These calculated values have been blurred a little, so none is exact

At the approximate HSE06 level, the nearest-neighbour configuration of Sr occupying one Hf site and La substituting for Hf in monoclinic HfO2 (remark: the host may rearrange around La_Hf–Sr_Hf(0); the host may rearrange around La_Hf–Sr_Hf(-1)) shows a transition level above valence band (0/-1) of 0.72 eV.